{"formula": "B₂₀Br₂H₁₆", "sg": "No. 2", "xc": "ML-r2SCAN", "r²SCAN energy gap without spin-orbit interaction [eV]": 4.72}
{"formula": "F₆In₂Si", "sg": "No. 225", "xc": "ML-r2SCAN", "r²SCAN energy gap without spin-orbit interaction [eV]": 4.23}
{"formula": "Br₂₁Tl₄U₆Zr", "sg": "No. 11", "xc": "ML-r2SCAN", "r²SCAN energy gap without spin-orbit interaction [eV]": 0.37}
{"formula": "CdLi₂SeTe", "sg": "No. 2", "xc": "ML-r2SCAN", "r²SCAN energy gap without spin-orbit interaction [eV]": 2.28}
{"formula": "Bi₂CsRb₅", "sg": "No. 187", "xc": "ML-r2SCAN", "r²SCAN energy gap without spin-orbit interaction [eV]": 0.16}
{"formula": "H₁₀N₁₂Na₂O₆", "sg": "No. 15", "xc": "ML-r2SCAN", "r²SCAN energy gap without spin-orbit interaction [eV]": 3.72}
{"formula": "Ba₄SSeTe₂", "sg": "No. 36", "xc": "ML-r2SCAN", "r²SCAN energy gap without spin-orbit interaction [eV]": 2.05}
{"formula": "C₁₇H₁₁BrO₂", "sg": "No. 2", "xc": "ML-r2SCAN", "r²SCAN energy gap without spin-orbit interaction [eV]": 2.64}
{"formula": "AsS₃Y", "sg": "No. 62", "xc": "ML-r2SCAN", "r²SCAN energy gap without spin-orbit interaction [eV]": 0.94}
{"formula": "AlCuRhTa", "sg": "No. 216", "xc": "ML-r2SCAN", "r²SCAN energy gap without spin-orbit interaction [eV]": 0.23}
{"formula": "CaCuSe₂TeY", "sg": "No. 63", "xc": "ML-r2SCAN", "r²SCAN energy gap without spin-orbit interaction [eV]": 0.94}
{"formula": "antiperovskite trisodium oxybromide", "xc": "ML-r2SCAN", "r²SCAN energy gap without spin-orbit interaction [eV]": 2.52}
{"formula": "Ba2Ca2PtCS8", "sg": "Cm", "xc": "ML-r2SCAN", "r²SCAN energy gap without spin-orbit interaction [eV]": 1.45}
{"formula": "C₁₆H₁₀BrNO₂", "sg": "No. 2", "xc": "ML-r2SCAN", "r²SCAN energy gap without spin-orbit interaction [eV]": 2.27}
{"formula": "CrRb₂ScTe₄", "sg": "No. 10", "xc": "ML-r2SCAN", "r²SCAN energy gap without spin-orbit interaction [eV]": 0.59}
{"formula": "CsRbAgSb", "sg": "P21/m", "xc": "ML-r2SCAN", "r²SCAN energy gap without spin-orbit interaction [eV]": 1.40}
{"formula": "Br₃GaIK", "sg": "No. 1", "xc": "ML-r2SCAN", "r²SCAN energy gap without spin-orbit interaction [eV]": 3.78}
{"formula": "AsH₉Si₇", "sg": "No. 15", "xc": "ML-r2SCAN", "r²SCAN energy gap without spin-orbit interaction [eV]": 2.65}
{"formula": "SiTe₃H₁₆C₁₇O₉", "sg": "No. 15", "xc": "ML-r2SCAN", "r²SCAN energy gap without spin-orbit interaction [eV]": 2.47}
{"formula": "F₅O₂Sb₃", "sg": "No. 13", "xc": "ML-r2SCAN", "r²SCAN energy gap without spin-orbit interaction [eV]": 4.20}
{"formula": "CsLiO₂Zn", "sg": "No. 119", "xc": "ML-r2SCAN", "r²SCAN energy gap without spin-orbit interaction [eV]": 3.09}
{"formula": "Tl2GeTe2F2", "sg": "P-4m2", "xc": "ML-r2SCAN", "r²SCAN energy gap without spin-orbit interaction [eV]": 0.53}
{"formula": "Ag₆Hf₃K₆Ni₆Se₂₃V₂", "sg": "No. 1", "xc": "ML-r2SCAN", "r²SCAN energy gap without spin-orbit interaction [eV]": 0.60}
{"formula": "Ag₂Ge₂Mg₅O₆P₂S₈", "sg": "No. 15", "xc": "ML-r2SCAN", "r²SCAN energy gap without spin-orbit interaction [eV]": 2.40}
{"formula": "Ba₃BiCl₃O₃", "sg": "No. 62", "xc": "ML-r2SCAN", "r²SCAN energy gap without spin-orbit interaction [eV]": 4.44}
{"formula": "In₅P₃S₃", "sg": "No. 8", "xc": "ML-r2SCAN", "r²SCAN energy gap without spin-orbit interaction [eV]": 1.21}
{"formula": "K₂O₂SnTe", "sg": "No. 15", "xc": "ML-r2SCAN", "r²SCAN energy gap without spin-orbit interaction [eV]": 1.90}
{"formula": "O₆Sc₂SnTi", "sg": "No. 147", "xc": "ML-r2SCAN", "r²SCAN energy gap without spin-orbit interaction [eV]": 1.98}
{"formula": "GePS₄Y", "sg": "No. 11", "xc": "ML-r2SCAN", "r²SCAN energy gap without spin-orbit interaction [eV]": 1.41}
{"formula": "K₂O₆P₂", "sg": "No. 71", "xc": "ML-r2SCAN", "r²SCAN energy gap without spin-orbit interaction [eV]": 5.60}
{"formula": "RbNbO2F2", "sg": "P21/m", "xc": "ML-r2SCAN", "r²SCAN energy gap without spin-orbit interaction [eV]": 3.48}
{"formula": "In₂O₅Sr₂", "sg": "No. 62", "xc": "ML-r2SCAN", "r²SCAN energy gap without spin-orbit interaction [eV]": 1.64}